Output of a DFT surrogate for materials that may not exist (not calculations)

Formula	Space group	System	Theory	Ionization energy [eV]
orthorhombic La₃NbO₇	No. 63	(101)-oriented surface, from the bulk band edges	ML-r2SCAN	6.01
Mg6CaZr(BO3)6	R-3	(11-20) surface, from the bulk band edges	ML-r2SCAN	5.87